- Pm-3m TlCl(110)/Fm-3m BaO(100) stack, lattice match 2: ML-r²SCAN+rVV10 minimum interfacial distance 2.6 angstrom
- Im-3m W(110)/Fd-3m ZnAl2O4(111) stack: ML-r²SCAN+rVV10 minimum interfacial distance 2.1 angstrom
- R3m InSe(0001)/C2/c NdNbO4(110) stack: ML-r²SCAN+rVV10 minimum interfacial distance 3.0 angstrom
- Im-3m Cr(111)/Cmm2 V2MoO8(010) stack: ML-r²SCAN+rVV10 minimum interfacial distance 1.9 angstrom
- P-3m1 CaMg2As2(10-11)/C2/c Ta2O5(100) stack: ML-r²SCAN+rVV10 minimum interfacial distance 2.0 angstrom
- P63mc CdBr2(0001) [4H polytype] on R-3 MgPdF6(11-20): ML-r²SCAN+rVV10 minimum interfacial distance 3.0 angstrom
- Cmce BaB2Se6(001)/F-43m ZnS(110) stack: ML-r²SCAN+rVV10 minimum interfacial distance 2.8 angstrom
- Fm-3m Mg2Sn(111)/P63/mmc BN(0001) stack: ML-r²SCAN+rVV10 minimum interfacial distance 3.0 angstrom
- C2/c Cu6Sn5(110)/P-4m2 AlInAs2(100) [zincblende (110)] stack: ML-r²SCAN+rVV10 minimum interfacial distance 2.4 angstrom
- Fm-3m NbC(100)/Fd-3m Gd2Sn2O7(110) stack: ML-r²SCAN+rVV10 minimum interfacial distance 2.0 angstrom
- Fm-3m Be2C(111)/P42/nmc HfO2(001) stack: ML-r²SCAN+rVV10 minimum interfacial distance 1.7 angstrom
- 4H SiC(0001)A on F-43m SiC(111)B, fit 2: ML-r²SCAN+rVV10 minimum interfacial distance 1.8 angstrom
- P63/mmc BN(0001)/Pnma NaMgF3(101) stack: ML-r²SCAN+rVV10 minimum interfacial distance 2.7 angstrom
- Cmcm La3TaO7(001)/C2/m As2Te3(001) stack: ML-r²SCAN+rVV10 minimum interfacial distance 1.9 angstrom
- Fd-3m LuRh2(111) on P3221 SiO2(10-10): ML-r²SCAN+rVV10 minimum interfacial distance 2.1 angstrom
- Pa-3 RuS2(100)/F-43m AlAs(110) stack, lattice match 2: ML-r²SCAN+rVV10 minimum interfacial distance 2.3 angstrom
- Cmcm Al2TiO5(010)/Cmce Ba2PdF6(100) stack: ML-r²SCAN+rVV10 minimum interfacial distance 1.8 angstrom
- Pm-3m ZrRu(111) on P-4m2 AlInP2(100) [zincblende (110)]: ML-r²SCAN+rVV10 minimum interfacial distance 2.3 angstrom
- P63mc ZnS(0001)A [4H polytype] on P4/mmm NbRu(110), fit 2: ML-r²SCAN+rVV10 minimum interfacial distance 2.4 angstrom
- P63/mcm Sc5Si3(10-10) on P63mc BeO(10-10), fit 2: ML-r²SCAN+rVV10 minimum interfacial distance 2.2 angstrom
- Pm-3m CsBr(110)/Pnma Ca2SiO4(100) stack: ML-r²SCAN+rVV10 minimum interfacial distance 2.8 angstrom
- Pm-3m BaMoO3(110) on Pnma SrGd2O4(001): ML-r²SCAN+rVV10 minimum interfacial distance 2.1 angstrom
- P63/mcm Hf5Si3(10-11)/P63/mmc Ti(10-11) stack, lattice match 4: ML-r²SCAN+rVV10 minimum interfacial distance 2.5 angstrom
- P4mm PbTiO3(100) on Fm-3m BaSe(100): ML-r²SCAN+rVV10 minimum interfacial distance 2.6 angstrom